Values estimated by a neural network for real and hypothetical materials (not simulated directly).

[ML-r2SCAN+rVV10] NbTi₇N₈ (space group P321, no. 150): shear modulus G = 201 GPa
[ML-DFT-r2SCAN] Ti2FeIr (space group P4/mmm): shear modulus G = 87 GPa
[ML-DFT-r2SCAN] Ba₃N₂ (space group P-3m1, no. 164): shear modulus G = 9.2 GPa
[ML-DFT-r2SCAN] Cs₂TlAsF₆ (space group Fm-3m, no. 225): shear modulus G = 11.2 GPa
[ML-DFT-r2SCAN] Ru4GaAl3 (space group Pmmm): shear modulus G = 117 GPa
[ML-r2SCAN+rVV10] Nd6Te3Ir9Pd5Ru3 (space group Cmmm): shear modulus G = 65 GPa
[ML-DFT-r2SCAN] Sc₅NbRu₆ (space group P-1, no. 2): shear modulus G = 73 GPa
[ML-r2SCAN+rVV10] RbSr2HfSe5 (space group Cmcm): shear modulus G = 18.4 GPa
[ML-r2SCAN+U+rVV10] NdCuO3 (space group Pnma): shear modulus G = 66 GPa
[ML-DFT-r2SCAN] TiCoMg₅ (space group P4/mmm, no. 123): shear modulus G = 33.3 GPa
[ML-r2SCAN+rVV10] Ca₂LaCu₂W₂ (space group R-3m, no. 166): shear modulus G = 18.0 GPa
[ML-DFT-r2SCAN] Er₂Co₂Si₂C (space group C2/m, no. 12): shear modulus G = 86 GPa
[ML-DFT-r2SCAN] SrLa₂Se₄ (space group Pnma, no. 62): shear modulus G = 22.0 GPa
[ML-DFT-r2SCAN] Sb₂P₂IrPd₉ (space group P6₃, no. 173): shear modulus G = 35.5 GPa
[ML-DFT-r2SCAN] CaTeB₁₂ (space group P4/mmm, no. 123): shear modulus G = 101 GPa
[ML-DFT-r2SCAN] CsReO₂Br₄ (space group P2₁/c, no. 14): shear modulus G = 4.63 GPa
[ML-DFT-r2SCAN] Gd2Ru2O7 (space group Fd-3m): shear modulus G = 92 GPa
[ML-DFT-r2SCAN] Ba6O3GdF2 (space group C2/m): shear modulus G = 17.7 GPa
[ML-DFT-r2SCAN] LuZr2As3 (space group P63/mmc): shear modulus G = 66 GPa
[ML-DFT-r2SCAN] ZnIn₃As₃S (space group R3m, no. 160): shear modulus G = 28.0 GPa
[ML-r2SCAN+U] MnGaSbO6 (space group P42nm): shear modulus G = 119 GPa
[ML-r2SCAN+rVV10] Y₂SeS₂ (space group P-3m1, no. 164): shear modulus G = 24.9 GPa
[ML-DFT-r2SCAN] TiNb₄Tl₂AgMo₆ (space group I4/mmm, no. 139): shear modulus G = 50 GPa
[ML-r2SCAN+rVV10] Sr₄AuSe₃ (space group R-3m, no. 166): shear modulus G = 23.5 GPa
[ML-r2SCAN+rVV10] BiCrS₂ (space group R-3m, no. 166): shear modulus G = 25.6 GPa
[ML-DFT-r2SCAN] Y₃₆W₅SeO₇₂ (space group P-1, no. 2): shear modulus G = 72 GPa
[ML-DFT-r2SCAN] Zr3BiN (space group P31m): shear modulus G = 58 GPa
[ML-DFT-r2SCAN] Sc3Ga3Rh10O24 (space group P1): shear modulus G = 78 GPa
[ML-r2SCAN+rVV10] Y₈Ga₃Te₄S (space group R-3m, no. 166): shear modulus G = 37.0 GPa
[ML-DFT-r2SCAN] Ta₅N₆ (space group C2/m, no. 12): shear modulus G = 179 GPa
[ML-r2SCAN+U] Li₆MgCr₂Fe₃O₁₀ (space group P-3m1, no. 164): shear modulus G = 87 GPa
[ML-DFT-r2SCAN] Pd₄Pt₄BiS (space group I4/mmm, no. 139): shear modulus G = 32.3 GPa